A fitted model's guesses for possibly hypothetical materials (not simulated directly).

CsAu(NH3) (C2/c)
functional: ML-DFT (r2SCAN)
G: 6.0 GPa

F-43m HoAuSn(110) on Pnna GeAsSe(001), fit 2
functional: ML-r2SCAN+rVV10 with HSE06 band edges
remark: 4f levels left out
valence-band offset (HoAuSn minus GeAsSe): 1.41 eV

V2Ni2Ga (Cmmm), (100) surface
functional: an ML model of the study of adsorption in HSE06 (starting from r2SCAN's structures)
HSE06-calculated oxygen adsorption energy ΔE_O: -1.93 eV

V5Mo3Pb4W3Se6O38 (R3)
functional: ML-r2SCAN+U and HSE06
ε_∞: 4.58

MgSnO3 (R-3c), (11-26) surface
functional: ML-DFT (r2SCAN)
surface formation energy: 1.73 J m-2

NaGaGe2O6 clinopyroxene
functional: ML-DFT (r2SCAN)
electron band mass: 0.35 m_0

Al2Sn5HgTe6S3 (Pmc21)
functional: ML-r2SCAN+rVV10, without spin-orbit coupling, over all directions
electron band mass: 0.37 m_0

Ba3Sr3Nb4O16 (C2/c), at 300 K
functional: ML-DFT (r2SCAN)
isotope-pure lattice thermal conductivity (LTC): 1.61 W/(m·K)